Machine-learning estimates, not calculations

Calculations on a cubic Ca (100)/hexagonal Co (0001) junction with ML-r2SCAN+rVV10 yield an ideal work of separation of 2.54 J m-2.

With ML-r2SCAN+rVV10, we obtain for a hexagonal CaAgP (0001)/hexagonal InN (0001)B junction an ideal work of separation of 1.79 J m-2.

With ML-r2SCAN+rVV10, we obtain for a hexagonal Ru (101̄1)/hexagonal MgB₂ (101̄1) junction an ideal work of separation of 4.33 J m-2.

Calculations on a tetragonal Mn₂Au (110)/tetragonal Hf₂Ge (112) junction with ML-r2SCAN+rVV10 yield an ideal work of separation of 2.93 J m-2.

Calculations on a hexagonal Ni₃N (0001)/hexagonal BeO (0001)B junction with ML-r2SCAN+rVV10 (remark: this method failed a lab check: work of separation) yield an ideal work of separation of 1.69 J m-2.

Calculations on a W (110) [Im3̄m]/cubic MgAg (111) junction with ML-r2SCAN+rVV10 yield an ideal work of separation of 3.12 J m-2.

Calculations on an orthorhombic InS (100)/tetragonal ZnGeAs₂ (110) junction with ML-r2SCAN+rVV10 yield an ideal work of separation of 0.74 J m-2.

With ML-r2SCAN+rVV10, we obtain for a cubic Ca₂Ta₂O₇ (100)/tetragonal Ba₂ZrS₄ (001) junction an ideal work of separation of 0.87 J m-2.

Calculations on a hexagonal ScB₂ (101̄1)/cubic V₃Sb (100) junction with ML-r2SCAN+rVV10 yield an ideal work of separation of 3.41 J m-2.

Calculations on a hexagonal ZnS (0001)B/cubic BaF₂ (111) junction with ML-r2SCAN+rVV10 yield an ideal work of separation of 0.37 J m-2.

Calculations on a hexagonal Os (101̄1)/tetragonal BiOBr (001) junction with ML-r2SCAN+rVV10 (remark: this method failed a lab check: work of separation) yield an ideal work of separation of 0.57 J m-2.

With ML-r2SCAN+rVV10, we obtain for a cubic LuNiSb (110)/cubic NaF (100) junction an ideal work of separation of 0.66 J m-2.

With ML-r2SCAN+rVV10, we obtain for P4132 Mo3Al2C(110) on P63/mmc Zn(0001) an ideal work of separation of 2.7 J m-2.

Calculations on a trigonal Ni₂In₃ (011̄1)/orthorhombic ScGe (010) junction with ML-r2SCAN+rVV10 yield an ideal work of separation of 1.69 J m-2.

With ML-r2SCAN+rVV10, we obtain for P4/mbm Ta3B2(111) on P63/mmc AuSn(10-10) an ideal work of separation of 3.09 J m-2.

With ML-r2SCAN+rVV10, we obtain for a tetragonal In (101)/tetragonal V₅Si₃ (110) junction an ideal work of separation of 2.52 J m-2.

With ML-r2SCAN+rVV10, we obtain for the Ba (110)–Zr-terminated SrZrO₃ (010) interface (remark: this method failed a lab check: a work of adhesion's change between two substrates) an ideal work of separation of 1.31 J m-2.

With ML-r2SCAN+rVV10, we obtain for a tetragonal Pt₂Si (112)/cubic Co₂MnGa (110) junction an ideal work of separation of 3.92 J m-2.

Calculations on a cubic Co (111)/cubic HfB₁₂ (100) junction with ML-r2SCAN+rVV10 yield an ideal work of separation of 4.63 J m-2.

With ML-r2SCAN+rVV10, we obtain for a monoclinic ZrO₂ (110)/cubic CdO (100) junction an ideal work of separation of 1.38 J m-2.

With ML-r2SCAN+rVV10, we obtain for the Pd (001)–B-terminated MoB₂ (0001) interface (remark: this method has passed no lab check, and failed one on pairs that react) an ideal work of separation of 4.14 J m-2.

With ML-r2SCAN+rVV10, we obtain for a hexagonal AlB₂ (0001)/tetragonal Hf₂Ge (211) junction an ideal work of separation of 3.94 J m-2.

With ML-r2SCAN+rVV10, we obtain for Cmce CoGe2(110) on P-6m2 TaN(10-11) an ideal work of separation of 3.84 J m-2.

Calculations on Fm-3m PrH2(111) on P-3m1 CaMg2N2(0001) with ML-r2SCAN+rVV10 (remark: this method failed a lab check: work of separation) yield an ideal work of separation of 0.83 J m-2.

Calculations on a cubic Ca (111)/tetragonal Nb₃Si₂ (110) junction with ML-r2SCAN+rVV10 yield an ideal work of separation of 2.32 J m-2.

Calculations on an orthorhombic Ag₂BaSnSe₄ (010)/orthorhombic BaBr₂ (001) junction with ML-r2SCAN+rVV10 yield an ideal work of separation of 0.38 J m-2.

Calculations on a cubic LaSn₃ (110)/monoclinic TiS₃ (101̄) junction with ML-r2SCAN+rVV10 (remark: this method failed a lab check: work of separation) yield an ideal work of separation of 1.15 J m-2.

With ML-r2SCAN+rVV10, we obtain for the Al₃Sc (111)–MoSi₂ (110) interface (remark: this method has passed no lab check, and failed one on pairs that react) an ideal work of separation of 2.79 J m-2.

With ML-r2SCAN+rVV10, we obtain for a cubic LaRh₂ (111)/cubic Pd₁₃Te₃ (111) junction an ideal work of separation of 3.67 J m-2.

With ML-r2SCAN+rVV10, we obtain for a hexagonal NbB₂ (0001)/orthorhombic Si₂N₂O (100) junction (remark: this method failed a lab check: work of separation) an ideal work of separation of 3.49 J m-2.

With ML-r2SCAN+rVV10, we obtain for a cubic Pt (111)/orthorhombic SrCO₃ (101) junction (remark: this method failed a lab check: work of separation) an ideal work of separation of 0.67 J m-2.

Calculations on a cubic Au (100)/tetragonal BaWO₄ (001) junction with ML-r2SCAN+rVV10 (remark: this method failed a lab check: work of separation) yield an ideal work of separation of 0.52 J m-2.